Estimates from a network trained on simulations

With ML-r2SCAN, we obtain for the (001) surface of Zr5V3O12 in P1 a surface energy γ of 1.35 J/m^2.

With ML-PBEsol, we obtain for the (201) surface of Ni8SbAs2 in C2/m a surface energy γ of 1.41 J/m^2.

With ML-r2SCAN, we obtain for rhombohedral Mg₆C₅Au₂(0001) surface in R3̄m, no. 166 a surface energy γ of 0.57 J/m^2.

With ML-r2SCAN, we obtain for the (-111) surface of Bi14SO24 in P1 a surface energy γ of 0.40 J/m^2.

With ML-r2SCAN, we obtain for the (100) surface of YMgRhCu in F-43m a surface energy γ of 1.36 J/m^2.

Calculations on triclinic C₁₃H₁₆N₄O₇(001) surface in P1̄, no. 2 with ML-r2SCAN+rVV10 yield a surface energy γ of 0.17 J/m^2.

With ML-r2SCAN, we obtain for orthorhombic La₃Rh₂S₇(010) surface in Cmc2₁, no. 36 a surface energy γ of 0.65 J/m^2.

Calculations on rhombohedral ZnGa₂SnO₆(011̄2) surface in R3, no. 146 with ML-r2SCAN yield a surface energy γ of 1.42 J/m^2.

Calculations on orthorhombic As₂TeS₂(010) surface in Pnn2, no. 34 with ML-PBEsol yield a surface energy γ of 0.14 J/m^2.

Calculations on orthorhombic Ca₂CdAlO₅(010) surface in Ima2, no. 46 with ML-r2SCAN yield a surface energy γ of 1.14 J/m^2.

Calculations on tetragonal CaLa₂Se₄(112) surface in I4̄2d, no. 122 with ML-r2SCAN yield a surface energy γ of 0.63 J/m^2.

Calculations on tetragonal KSrCa₃Fe₈GaGe₇(001) surface in I4mm, no. 107 with ML-r2SCAN+rVV10 yield a surface energy γ of 0.31 J/m^2.

Calculations on orthorhombic NaMg₄Mn₂AgO₁₂(102) surface in Pbcn, no. 60 with ML-r2SCAN+U yield a surface energy γ of 0.98 J/m^2.

With ML-r2SCAN+rVV10, we obtain for tetragonal FeRh₈(001) surface in I4/mmm, no. 139 a surface energy γ of 2.90 J/m^2.

With ML-r2SCAN, we obtain for rhombohedral Na₃ZrAl₄Cu₄O₁₂(0001) surface in R3, no. 146 a surface energy γ of 0.97 J/m^2.

With ML-r2SCAN, we obtain for tetragonal GaPb₃(116) surface in P4̄m2, no. 115 a surface energy γ of 0.35 J/m^2.

With ML-r2SCAN+rVV10, we obtain for cubic Sc₃GeBa(211) surface in Pm3̄m, no. 221 a surface energy γ of 0.87 J/m^2.

Calculations on cubic Zr₃TaOs₂N(110) surface in Fd3̄m, no. 227 with ML-r2SCAN yield a surface energy γ of 2.56 J/m^2.

With ML-r2SCAN, we obtain for cubic Cr₂IrSe₅(321) surface in Pm3̄n, no. 223 a surface energy γ of 0.68 J/m^2.

Calculations on tetragonal Mg₂OS(101) surface in I4̄2d, no. 122 with ML-r2SCAN+rVV10 yield a surface energy γ of 1.19 J/m^2.

With ML-r2SCAN, we obtain for rhombohedral Ca₅La₂Al₇Cu₄(022̄1) surface in R3̄m, no. 166 a surface energy γ of 0.95 J/m^2.

Calculations on tetragonal HfNbAl₆(112) surface in I4mm, no. 107 with ML-PBEsol yield a surface energy γ of 1.79 J/m^2.

With ML-r2SCAN, we obtain for trigonal Mn₅Al₂Cr₅Co₁₂(0001) surface in P3̄, no. 147 a surface energy γ of 2.57 J/m^2.

Calculations on monoclinic Ag₃Au₃Al(311̄) surface in Cm, no. 8 with ML-r2SCAN yield a surface energy γ of 0.93 J/m^2.